compound & space group & case & functional & remark & result \\
\hline
O$_2$Zr(1 1 1) & Fm-3m & from the bulk band edges & ML-r2SCAN & - & valence band maximum below the vacuum level 7.2 eV \\
crystalline PdZn/HfO$_2$ interface, with 4.5 O/nm² at the interface & - & - & ML-r2SCAN & a learned potential made the glass; this method failed a lab check & EWF 5.3 eV \\
In$_2$PbSe$_4$(1 0 0) & Pnma & from the bulk band edges & ML-r2SCAN & - & valence band maximum below the vacuum level 5.7 eV \\
P63/mmc Ti(10-10) on Cmc21 SrBi2Ta2O9(100) & - & - & ML-r²SCAN+rVV10 with HSE06 band edges & this method failed a lab check & electron barrier height 0.7 eV \\
La13Ta3Co2Cu4Os12 & R3 & (10-10) surface & ML-r2SCAN & - & E$_{surf}$ 1.3 J/m^2 \\
F$_6$Li$_2$Rh & P4$_2$/mnm & V$_{Rh}^{0}$ center, in the rhodium-rich limit & ML-r2SCAN & - & formation energy E$_f$ 9.3 eV \\
Hf$_3$Sr/ZrO$_2$ interface & - & - & ML-r2SCAN & a learned potential made the glass; this method failed a lab check & EWF 3.5 eV \\
ordered Zr$_{0.75}$Ti$_{0.25}$ & P4$_2$/n & Ti and Zr on each other's sites, charge: 0 & ML-r2SCAN & - & site-exchange energy for two neighboring atoms 0.2 eV \\
CrO$_{47}$P$_9$Ti$_5$W$_4$ & P2/c & - & ML-HSE06 & - & high-frequency relative permittivity 3.5 \\
Ta$_2$O$_5$-P$_2$O$_5$-MgO glass (18.2 mol% MgO and 14.5 mol% P$_2$O$_5$, balance Ta$_2$O$_5$) & - & - & ML-r²SCAN with HSE06's shift & a learned potential made the glass; this method failed a lab check & estimated Tauc band gap 4.8 eV \\
AlH$_4$Na & P2/c & - & ML-HSE06 & - & estimated band gap E$_g$ 4.6 eV \\
MgS$_{0.875}$Te$_{0.125}$/In$_{0.3125}$Al$_{0.6875}$As$_{0.8125}$Sb$_{0.1875}$ heterojunction (substrate: InP(001)) & - & - & ML-HSE06 + SOC & this method failed a lab check & valence band offset (first layer relative to the second layer) -1.5 eV \\
Al$_2$Bi$_2$CoO$_{12}$Pd & P-31c & - & ML-r2SCAN & without LO-TO splitting & highest optical phonon frequency at Γ 696 cm^-1 \\
NiPTi & Pnma & V$_{Ti}^{0}$ center, in the titanium-rich limit & ML-r2SCAN & - & formation energy E$_f$ 2.2 eV \\
ordered Mg$_{2.5}$Zn$_{0.5}$Ga$_2$ & P4/mmm & Mg and Ga on each other's sites, charge: 0 & ML-r2SCAN & - & site-exchange energy for two neighboring atoms 0.2 eV \\
interface between Pd (111) and Sr$_2$TiO$_4$ (001) (K2NiF4 structure) & - & - & ML-r²SCAN+rVV10 & this method failed a lab check & separation work 1.1 J/m^2 \\
P$_2$O$_5$-In$_2$O$_3$-SnO$_2$ glass (36 mol% P$_2$O$_5$ and 24 mol% In$_2$O$_3$, balance SnO$_2$) & - & - & ML-r²SCAN+rVV10 & a learned potential made the glass & E 75 GPa \\
Ir$_2$Nd$_2$O$_7$ & P2$_1$ & - & ML-r²SCAN+U & - & shear modulus G 69 GPa \\
HfO$_8$P$_2$Sr(0001) & P-3 & - & ML-r2SCAN & - & valence band maximum below the vacuum level 5.9 eV \\
Ru4InAl2Sn & P4/mmm & (112) surface & ML-RPBE & - & DFT-RPBE adsorption energy E$_{ads}$ of H -0.6 eV \\
Mo$_3$O$_{24}$P$_{10}$ & C2 & F$_{O}$ center, in the growth limit that most favours this defect & ML-r²SCAN with HSE06 band edges & further charges may be stable & formation energy ΔE$_f$ with the Fermi level at the center of the bandgap 1.2 eV \\
Pt$_2$Ge on top of SiGe (110) & - & - & ML-r²SCAN with HSE06 band edges & this method failed a lab check & electron barrier height 0.8 eV \\
Ba3Au4As4 & C2/m & - & ML-HSE06 & - & estimated band gap E$_g$ 0.0 eV \\
BiIn$_2$S$_6$Tl(1 1 0) & Cmc2$_1$ & - & ML-r²SCAN+rVV10 & - & valence band maximum below the vacuum level 6.0 eV \\
RuTaO3 & P21/c & (11-1) surface & ML-r²SCAN+U+rVV10 & - & E$_{surf}$ 1.5 J/m^2 \\
Ge$_{0.7}$B$_{0.3}$O$_{1.59}$N$_{0.18}$ on GaN & - & - & ML-r²SCAN with hybrid band edges & a learned potential made the glass; this method failed a lab check & conduction band offset (insulator relative to the semiconductor) 1.6 eV \\
Cd2ZnS3 & Imm2 & (100) surface, from the bulk band edges & ML-HSE06 & - & valence band maximum below the vacuum level 6.6 eV \\
ordered Hg$_{0.5}$Zn$_{0.5}$S & Pmn2$_1$ & Li$_{Zn}$ center & ML-r²SCAN with HSE06 band edges & further charges may be stable & E(+1/0) - E$_{VBM}$ 0.1 eV \\
TeZn(1 1 0) & - & - & an ML model of the study of adsorption in HSE06+D4 (starting from r²SCAN's structures) & - & E$_{ads}$(S) from HSE06+D4 0.6 eV \\
FeHf$_3$Ni$_9$Pd$_3$ & P4/mmm & - & ML-r2SCAN & - & Drude plasma energy ħΩ_p 2.7 eV \\
AgAl$_3$Au$_2$Hf$_2$Zr & Amm2 & - & ML-r2SCAN & - & Drude plasma energy ħΩ_p 2.3 eV \\
AlAu$_4$Ge$_5$LaPt$_3$ & R3 & - & ML-r2SCAN & - & bulk modulus 127 GPa \\